Predictions of a model fitted to DFT for real and hypothetical materials (not calculations):

[ML-r²SCAN+rVV10 with HSE06 band edges] MgTiO₃(0001) [R-3]/BaZnO₂(10-10) [P3₁21]: valence offset (film less substrate) = -1.4 eV
[ML-r²SCAN+rVV10 with HSE06 band edges] Y₃TaO₇(110) [C222₁]/KZnF₃(100) [Pm-3m]: valence offset (film less substrate) = 1.7 eV
[ML-r²SCAN+rVV10 with HSE06 band edges] CsPbF₃(110) [Pm-3m]/SnTe(100) [Fm-3m]: valence offset (film less substrate) = -1.8 eV
[ML-r²SCAN+rVV10 with HSE06 band edges] Ibam SiS2(010) on Pm-3m BaSnO3(110), fit 4: valence offset (film less substrate) = 0.7 eV
[ML-r²SCAN+rVV10 with HSE06 band edges] BaI₂(100) [Pnma]/Li₂O(111) [Fm-3m], lattice match 2: valence offset (film less substrate) = -1.9 eV
[ML-r²SCAN+rVV10 with HSE06 band edges] LaYO₃(100) [Pnma]/SrTiO₃(100) [Pm-3m]: valence offset (film less substrate) = -0.1 eV
[ML-r²SCAN+rVV10 with HSE06 band edges] Ca₂ZnN₂(001) [I4/mmm]/Ag₂ZnSnS₄(001) [I-42m]: valence offset (film less substrate) = 1.0 eV
[ML-r²SCAN+rVV10 with HSE06 band edges] Ba₃As₂O₈(01-12) [R-3m]/ScVO₄(101) [I4₁/amd]: valence offset (film less substrate) = 0.0 eV
[ML-r²SCAN+rVV10 with HSE06 band edges] BeO(0001)A [P6₃mc]/BAs(110) [F-43m]: valence offset (film less substrate) = -4.7 eV
[ML-r²SCAN+rVV10 with HSE06 band edges] Bi₂Te₃(0001) [R-3m]/SrZnO₂(001) [Pnma]: valence offset (film less substrate) = 1.1 eV
[ML-r²SCAN+rVV10 with HSE06 band edges] CaF₂(110) [Fm-3m]/FeSb₂(101) [Pnnm]: valence offset (film less substrate) = -5.0 eV
[ML-r²SCAN+rVV10 with HSE06 band edges] BaCu₂O₂(001) [I4₁/amd]/GaP(110) [F-43m]: valence offset (film less substrate) = 0.1 eV
[ML-r²SCAN+rVV10 with HSE06 band edges] B(01-12) [R-3m]/BeTe(110) [F-43m]: valence offset (film less substrate) = 0.5 eV
[ML-r²SCAN+rVV10 with HSE06 band edges] Na₃AgO₂(110) [Ibam]/Na₂HgO₂(001) [I4/mmm]: valence offset (film less substrate) = 1.5 eV
[ML-r²SCAN+rVV10 with HSE06 band edges] R-3 BaSnF6(01-12) on I23 Bi12SiO20(110): valence offset (film less substrate) = -4.2 eV
[ML-r²SCAN+rVV10 with HSE06 band edges] Dy₂O₃(110) [Ia-3]/LaLuO₃(001) [Pnma] (remark: 4f levels left out): valence offset (film less substrate) = -0.4 eV